formula  space group  method  result
Hf8Ti4In3Ir  P4/mmm, no. 123  ML-DFT (r2SCAN)  figure of merit ρλ along the optimal transport axis 21.7 ×10⁻¹⁶ Ω m²
Y3HfZr3Sc2  C2/m, no. 12  ML-DFT (r2SCAN)  cohesive energy with SOC 4.67 eV per atom
Rb14Sb3Te15  P1, no. 1  ML-r2SCAN+rVV10  modulus of hydrostatic compression 12 GPa
GaTa10O18  P2_1/c, no. 14  ML-DFT (r2SCAN)  modulus of hydrostatic compression 170 GPa
ZrTi4Ag  F-43m, no. 216  ML-DFT (r2SCAN)  interband imaginary permittivity ε″ at 0.5 eV 88
Si6AgIr  P4/mmm  ML-DFT (r2SCAN)  perceptual lightness L* 76.5
La2Pt6CuN  R-3m, no. 166  ML-DFT (r2SCAN)  spectral width of the indefinite-permittivity range 0.000 eV
ZnLaCoFeO6  Pc, no. 7  ML-r2SCAN+U  elastic tensor component C33 285 GPa
Sr3Zn4Ga4  Immm, no. 71  ML-DFT (r2SCAN)  figure of merit ρλ along the optimal transport axis 12.7 ×10⁻¹⁶ Ω m²
TmPdNi2  Cmcm, no. 63  ML-DFT (r2SCAN)  optical reflectivity R at 450 nm 54.2 %
Ba2Sr4Ca  C2/m  ML-DFT (r2SCAN)  total magnetic moment per atom 0.003 Bohr magnetons per atom
InSrPt4  R-3m  ML-DFT-PBEsol  N(E_F) 0.525 per eV per atom